Estimates for ideal, clean interfaces

[ML-r2SCAN+rVV10] Y3Ge5(001)/TmMg(110) interface: work of separation = 2.3 J/m²
[ML-r2SCAN+rVV10] Im-3m Na(100) on P-3m1 TiS2(0001) (remark: this method failed a lab check: work of separation): work of separation = 1.3 J/m²
[ML-r2SCAN+rVV10] Hf5Ge3(10-11)/NbRu(111) interface: work of separation = 4.3 J/m²
[ML-r2SCAN+rVV10] VP(10-10)/AgCd2GaS4(100) interface (remark: this method failed a lab check: work of separation): work of separation = 0.8 J/m²
[ML-r2SCAN+rVV10] V3Si(100)/MoGe2(001) interface: work of separation = 4.4 J/m²
[ML-r2SCAN+rVV10] GaAs(111)B/SrSi6N8(010) interface: work of separation = 0.9 J/m²
[ML-r2SCAN+rVV10] TaB2(10-11)/Mg(0001) interface: work of separation = 1.9 J/m²
[ML-r2SCAN+rVV10] GaP(111)B/Tb2O2Te(101) interface: work of separation = 1.2 J/m²
[ML-r2SCAN+rVV10] Fe(110) on NaTaO3(010) (orthorhombic perovskite structure) (remark: this method failed a lab check: a work of adhesion's change between two substrates): work of separation = 0.7 J/m²
[ML-r2SCAN+rVV10] ZrTe3(001)/NbP(101) interface: work of separation = 1.4 J/m²
[ML-r2SCAN+rVV10] AlTi4N3(0001)/Ni3P(101) interface: work of separation = 5 J/m²
[ML-r2SCAN+rVV10] Al3Sc(111) on CaMoO4(001) (scheelite structure) (remark: this method failed a lab check: a work of adhesion's change between two substrates): work of separation = 0.9 J/m²
[ML-r2SCAN+rVV10] MgAl2O4(110)/NaCl(100) interface: work of separation = 0.6 J/m²
[ML-r2SCAN+rVV10] K(110)/V2O5(001) stack (remark: this method failed a lab check: a work of adhesion's change between two substrates): work of separation = 1.8 J/m²
[ML-r2SCAN+rVV10] Pt3Si(110)/TaIr3(111) interface: work of separation = 4.8 J/m²
[ML-r2SCAN+rVV10] Cmcm V2B3(111) on Pnma BaBr2(001) (remark: this method failed a lab check: work of separation): work of separation = 0.7 J/m²
[ML-r2SCAN+rVV10] Cmcm CaAg(001) on Pm-3m MgPd(111): work of separation = 2.2 J/m²
[ML-r2SCAN+rVV10] Ti3InN(100)/Ti2AlC(0001) interface: work of separation = 3.6 J/m²
[ML-r2SCAN+rVV10] Mo2B(001)/Pt(110) interface: work of separation = 5.4 J/m²
[ML-r2SCAN+rVV10] Fd-3m LaRu2(100) on I-4 ZnGa2S4(100) (remark: this method failed a lab check: work of separation): work of separation = 2.3 J/m²
[ML-r2SCAN+rVV10] Nb5Ge3(110)/Ag(111) interface: work of separation = 2.6 J/m²
[ML-r2SCAN+rVV10] P63/m Nb3Se4(10-10) on P-3m1 Pr2O2S(0001) (remark: this method failed a lab check: work of separation): work of separation = 1 J/m²
[ML-r2SCAN+rVV10] Pd(100)/BaMgF4(010) interface (remark: this method failed a lab check: work of separation): work of separation = 0.5 J/m²
[ML-r2SCAN+rVV10] PaIr3(111)/Ni3Si(111) interface: work of separation = 4.1 J/m²